Estimates from a network trained on simulations for known or invented materials:

formula	case	method	ΔH_sol (elemental solute reference) [eV]
fcc palladium	P in dilute solid solution	ML-r2SCAN	-0.9